Estimated by a model fitted to DFT

We ran ML-estimated r2SCAN+rVV10 on Cu3Au(111) on Nb2O5(111) (B-type pentoxide structure) (remark: this method failed a lab check: a work of adhesion's change between two substrates) and found that its interfacial cleavage energy is 0.89 J m-2.

When P63/mmc Mg(10-11) on P212121 BaGeO3(001) is calculated with ML-estimated r2SCAN+rVV10 (remark: this method failed a lab check: work of separation), the work of separation (WoS) is 0.81 J m-2.

When hexagonal Be(0001)/hexagonal Tm(10-10) is calculated with ML-estimated r2SCAN+rVV10, the work of separation (WoS) is 2.91 J m-2.

When orthorhombic Nb3B4(101)/orthorhombic K2Se3(110) is calculated with ML-estimated r2SCAN+rVV10 (remark: this method failed a lab check: work of separation), the work of separation (WoS) is 2.32 J m-2.